All values below are estimates from a machine-learned model of what the named method would give, not calculations or measurements. Some random noise has been added.

The predicted interfacial segregation energy (energy at the preferred interface site, taking the semiconductor interior as zero) for substitutional Sn on the Si site where Cr meets SiGe(110) (remark: an idealized interface), using ML-estimated r2SCAN, is -0.1 eV.
This section concerns TiAl(101) in contact with β-YF3-type YF3(010) across an interface containing 0.69 ML of Mn (remark: not checked against measurements), whose work of adhesion (energy per area to part the interface into relaxed surfaces, leaving the impurity where the energy is lower) in ML-estimated r2SCAN is 0.64 J/m2.
The ML-estimated HSE06 functional places the neutral binding energy (referenced to the two isolated neutral defects, positive if pairing is favoured) for H at an interstitial site immediately neighbouring an interstitial H atom in bulk 2H-MoS2 at 1.1 eV.
When an overlayer of Pd(001) on bixbyite-type In2O3(110) with 0.89 ML of S at the buried interface (remark: this method failed a lab check: a work of adhesion's change between two substrates) is treated with ML-estimated r2SCAN+rVV10, the relaxed work of adhesion is about 0.6 J/m².
The ML-estimated HSE06 data give the binding energy for Ca substituting for Si and the Zr_i defect side by side in silicon (remark: all defects neutral) as 2.56 eV.
